Estimated by a model fitted to DFT

When Pm-3m TiRu(110) on Fdd2 Ag2O3(010) is calculated with ML-estimated r2SCAN+rVV10 (remark: this method failed a lab check: work of separation), the work of separation is 9.07 J/m².

We ran ML-estimated r2SCAN+rVV10 on orthorhombic ScAlN2(010) [wurtzite (10-10)] with an orthorhombic AlTaO4(010) overlayer and found that its work of separation is 2.87 J/m².

We ran ML-estimated r2SCAN+rVV10 on cubic ScAl3(100) with a cubic AuZn(100) overlayer and found that its work of separation is 2.75 J/m².

We ran ML-estimated r2SCAN+rVV10 on β′-NbRu(111) with a hexagonal WB2(0001) overlayer and found that its work of separation is 5.07 J/m².

When orthorhombic FeAl6(111) with a fcc Co(100) overlayer is calculated with ML-estimated r2SCAN+rVV10, the work of separation is 4 J/m².

We ran ML-estimated r2SCAN+rVV10 on Cmcm Hf3AlN(021) on I4/mmm NbGa3(112) and found that its work of separation is 3.4 J/m².

We ran ML-estimated r2SCAN+rVV10 on monoclinic SrBi2O4(100) with an orthorhombic Rh2O3(001) overlayer and found that its work of separation is 0.77 J/m².

When cubic GaP(111)A with a monoclinic In2Ge2O7(010) overlayer is calculated with ML-estimated r2SCAN+rVV10, the work of separation is 1.54 J/m².

When cubic LaZn(110) with a bcc Cr(111) overlayer is calculated with ML-estimated r2SCAN+rVV10, the work of separation is 2.48 J/m².

We ran ML-estimated r2SCAN+rVV10 on fcc Pt(111) with a cubic ZrRh3(111) overlayer and found that its work of separation is 5.08 J/m².

When hexagonal MoC(10-10) with an orthorhombic NiSi(111) overlayer is calculated with ML-estimated r2SCAN+rVV10, the work of separation is 3.78 J/m².

When tetragonal CdZnTe2(100) [zincblende (110)] with a tetragonal CuInSe2(101) overlayer is calculated with ML-estimated r2SCAN+rVV10, the work of separation is 0.52 J/m².